LaCu3S3 (R-3), Cu migration by the vacancy mechanism, charge: 2, path: the easiest / ML-r²SCAN+rVV10 on a learned potential's paths / activation energy for migration 0.7 eV
orthorhombic La-Ta-Ag compound La2TaAg (Pmma) / ML-r2SCAN meta-GGA / estimated bandgap energy 0.0 eV
Si0.42Sr0.34Ti0.13Al0.11O1.6 glass / an ML model of a learned potential / density 3.3 g/cc
AlAs0.625Sb0.375/MgS0.3125Se0.5625Te0.125 heterojunction, (110) orientation, at the in-plane lattice constant of GaAs / ML-HSE06 + SOC (remark: this method failed a lab check) / VBO (AlAs0.625Sb0.375 − MgS0.3125Se0.5625Te0.125) 1.7 eV
monoclinic SrGa4Se7 (strontium gallium selenide) (Pc) / ML-r²SCAN+rVV10 / incompressibility 32 GPa
NbO2F (P3121) / ML-HSE06 with spin-orbit coupling where it matters, averaged at 300 K, over all directions / average hole effective mass (HSE06) 2.8 m_0
rhombohedral Na3NdBr6 (sodium neodymium bromide) (R3) / ML-r²SCAN+rVV10 / m_e* 7 m_0
tetragonal ScZr2As (scandium zirconium arsenide) (P4_2/mmc) / ML-r2SCAN meta-GGA / bulk resistivity at room temperature 80 μΩ·cm
La7Al4Ru9Au2 (P-6m2) / ML-r2SCAN meta-GGA / incompressibility 104 GPa
NaTaO3/LaAl0.5In0.5O3 heterojunction, (001) orientation, at the in-plane lattice constant of Sr0.5Pb0.5TiO3 / an ML model of a dielectric-dependent hybrid + SOC (remark: this method failed a lab check) / CBO (LaAl0.5In0.5O3 − NaTaO3) 2.2 eV
Mg0.49Al0.33Ge0.18O1.34 glass / an ML model of a learned potential / density 3.1 g/cc
triclinic Bi7AlO12 (bismuth aluminum oxide) (P-1), P on the O site / ML-HSE06 hybrid DFT (remark: further charges may be stable) / (0/+) charge transition level above the VBM 2.0 eV
a-Si0.9Tb0.1O1.95–InGaAs2 interface / ML-r²SCAN with hybrid band edges (remark: a learned potential made the glass; this method failed a lab check; 4f levels left out) / ΔE_c (Si0.9Tb0.1O1.95 minus InGaAs2) 4.4 eV
Al0.8125Ga0.1875As0.75Sb0.25/In0.625Al0.375As0.75Sb0.25 heterojunction, (110) orientation, at the in-plane lattice constant of GaSb / ML-HSE06 + SOC (remark: this method failed a lab check) / CBO (In0.625Al0.375As0.75Sb0.25 − Al0.8125Ga0.1875As0.75Sb0.25) -0.4 eV
monoclinic MgHf2F10 (magnesium hafnium fluoride) (C2/m), (001) surface / ML-r2SCAN meta-GGA / E_vac − E_VBM 10.2 eV
Na2TaCrCoN4O16 (P21/c) / ML-HSE06, on the structure from r²SCAN+U / ε_∞ 2.8